Estimated by a model fitted to DFT

tetragonal TiSb2(110)/body-centered cubic Na(110); estimated r2SCAN+rVV10; work per unit area to separate the interface into two free surfaces 1.2 J m-2
face-centered cubic Rh(111)/hexagonal Nb2AlC(0001); estimated r2SCAN+rVV10; work per unit area to separate the interface into two free surfaces 6.1 J m-2
tetragonal Ti5Te4(110)/rhombohedral KErS2(10-14); estimated r2SCAN+rVV10 (remark: this method failed a lab check: work of separation); work per unit area to separate the interface into two free surfaces 0.49 J m-2
tetragonal Pt2Si(100)/body-centered cubic Ta(100); estimated r2SCAN+rVV10; work per unit area to separate the interface into two free surfaces 4.52 J m-2
β-DyH2(110)/cubic Y2O3(110); estimated r2SCAN+rVV10 (remark: this method failed a lab check: work of separation); work per unit area to separate the interface into two free surfaces 1.81 J m-2
hexagonal InGaO3(0001)/trigonal Ag2BaS2(0001); estimated r2SCAN+rVV10; work per unit area to separate the interface into two free surfaces 0.44 J m-2
cubic Nb3Sn(100)/FeB-type ZrGe(110); estimated r2SCAN+rVV10; work per unit area to separate the interface into two free surfaces 3.53 J m-2
Pb(001) on YB-ended YB2(11−21) (aluminium diboride structure); estimated r2SCAN+rVV10 (remark: this method has passed no lab check, and failed one on pairs that react); reversible work per unit area to separate the interface into two free surfaces 1.3 J m-2